Task: estimate the ML-r2SCAN result for monoclinic Nb3Ni5Sb5 (#8).
Answer: high-frequency dielectric constant 21.0

Task: estimate the ML-r2SCAN+U and HSE06 result for monoclinic Na2Zn4Mn2Si4O15 (#7).
Answer: high-frequency dielectric constant 2.73

Q: What does ML-r2SCAN+U and HSE06 give for MnInF4 (P-1)?
A: The high-frequency dielectric constant is 2.88.

Q: What does ML-HSE06 give for SrVSO6 (P63)?
A: The high-frequency dielectric constant is 3.17.

Task: estimate the ML-HSE06 result for rhombohedral NaLaPo2 (#166).
Answer: high-frequency dielectric constant 7.31

Q: What does ML-r2SCAN give for monoclinic Ge(SO4)2 (#15)?
A: The r2SCAN electronic dielectric constant is 2.49.

Task: estimate the ML-HSE06 result for orthorhombic FrRaRuPtO6 (#70).
Answer: high-frequency dielectric constant 5.47

Task: estimate the ML-r2SCAN result for tetragonal RbAg2SbS4 (#121).
Answer: r2SCAN electronic dielectric constant 5.78

Task: estimate the ML-HSE06, on the structure from r2SCAN result for trigonal In2Ga4S9 (#165).
Answer: electronic contribution to the relative permittivity at the HSE06 level 7.46

Q: What does ML-r2SCAN give for hexagonal Mg3CdIn2Mo8Se20 (#194)?
A: The r2SCAN electronic dielectric constant is 10.9.

Task: estimate the ML-HSE06 result for LaPr2Al6B3O18 (P21).
Answer: high-frequency dielectric constant 3.17

Q: What does ML-r2SCAN give for rhombohedral LiYTeS (#160)?
A: The r2SCAN electronic dielectric constant is 6.39.

Task: estimate the ML-HSE06 result for SiBi2O5 (Cccm).
Answer: high-frequency dielectric constant 4.54

Task: estimate the ML-r2SCAN result for rhombohedral ZnInPS (#160).
Answer: r2SCAN electronic dielectric constant 7.37

Task: estimate the ML-HSE06 result for Tl2Ti2O7 (Fd-3m).
Answer: high-frequency dielectric constant 6.26

Task: estimate the ML-HSE06 result for monoclinic Ag2CO3 (#12).
Answer: high-frequency dielectric constant 3.65

Task: estimate the ML-HSE06, on the structure from r2SCAN+rVV10 result for LaNbSe4 (C2/c).
Answer: electronic contribution to the relative permittivity at the HSE06 level 9.0

Task: estimate the ML-HSE06, on the structure from r2SCAN+rVV10 result for monoclinic TeGeO4 (#4).
Answer: electronic contribution to the relative permittivity at the HSE06 level 3.70

Q: What does ML-r2SCAN+U and HSE06 give for AgCu3MnTeO6 (Pmn21)?
A: The high-frequency dielectric constant is 5.08.

Task: estimate the ML-HSE06 result for rhombohedral Ca2YBiO6 (#146).
Answer: high-frequency dielectric constant 3.87

Q: What does ML-r2SCAN give for orthorhombic RbScSiO4 (#62)?
A: The r2SCAN electronic dielectric constant is 3.17.

Q: What does ML-HSE06 give for Ba2Al6Zn2SeO15 (I4mm)?
A: The high-frequency dielectric constant is 2.97.

Q: What does ML-HSE06 give for Na3KMoO5 (P-1)?
A: The high-frequency dielectric constant is 2.73.

Task: estimate the ML-r2SCAN result for ScAsO4 (P21/c).
Answer: r2SCAN electronic dielectric constant 3.74